Estimates from a network trained on simulations for real and hypothetical materials (not calculations):

With ML-r²SCAN, we obtain for Zr<sub>2</sub>RhB<sub>6</sub> (space group Pbam) a plasma frequency of 2.93 eV. Calculations on monolayer WSe2 on NiSi2(111) with ML-r²SCAN+rVV10 yield a unrelaxed work of separation of 0.36 J/m². Calculations on Tl(0001) deposited on NbO(110) with ML-r²SCAN+rVV10 (remark: this method failed a lab check) yield a work of separation of 1.67 J/m². Calculations on a single chromium impurity atom in Zr (space group P6<sub>3</sub>/mmc) with ML-r²SCAN yield a heat of solution from its element of 0.77 eV. With ML-r²SCAN, we obtain for Ba<sub>2</sub>B<sub>2</sub>O<sub>5</sub> (space group Pbcn) a shear modulus of 20.8 GPa. Calculations on Cr(110) on Ga2O3(010) (β-gallia structure) with ML-r²SCAN+rVV10 with HSE06 band edges yield an electron barrier of 0.50 eV. Calculations on PrMnRhSi<sub>2</sub> (space group I-4m2) with ML-r²SCAN yield a plasma frequency of 2.33 eV. Calculations on Br<sub>2</sub>Ni<sub>6</sub>SiB (space group R-3m) with ML-r²SCAN yield a plasma frequency of 2.60 eV. With ML-r²SCAN+rVV10, quasi-harmonic to first order, we obtain for Zr<sub>3</sub>CTe (space group Pnma) a mean linear thermal expansion at 300 K by r2SCAN of 7.6 10⁻⁶/K. Calculations on melt-quenched amorphous SrO-HfO<sub>2</sub>-SiO<sub>2</sub> (42 mol% HfO<sub>2</sub> and 10 mol% SiO<sub>2</sub>, balance SrO) with ML-r²SCAN+rVV10 (remark: a learned potential made the glass) yield a formation energy of -3.47 eV/atom. With ML-r²SCAN, we obtain for MnAu<sub>8</sub>(110) surface (space group I4/mmm) an adsorption energy of H by r2SCAN of 0.11 eV. With ML-r²SCAN, we obtain for HfIrBi(210) surface (space group Pnma) a work function of 4.04 eV.